Values estimated by a neural network for known or invented materials (not simulated directly).

Crystal	Space group	Theory	Result
barium palladium zinc arsenide Ba2PdZn4As3	P4122, no. 91	ML-DFT-r2SCAN	ω_p 2.39 eV
Ni2PdGe2	I4/mmm	ML-DFT-r2SCAN	ω_p 5.22 eV
iron trigallide	P4/mmm, no. 123	ML-DFT-r2SCAN	ω_p 2.05 eV
strontium cobalt iron oxide Sr2CoFeO6	Cmm2, no. 35	ML-r²SCAN+U	ω_p 2.54 eV
zirconium vanadium carbide ZrV2C3	P-3m1, no. 164	ML-DFT-r2SCAN	r2SCAN plasma frequency 3.84 eV
Sr2ZnAg3Ge2Rh2	C2/c	ML-DFT-r2SCAN	ω_p 3.63 eV
La2MnCu3 intermetallic	Fmmm, no. 69	ML-DFT-r2SCAN	ω_p 3.09 eV
Ba7CaZn16Sn16	Pmm2	ML-DFT-r2SCAN	ω_p 2.79 eV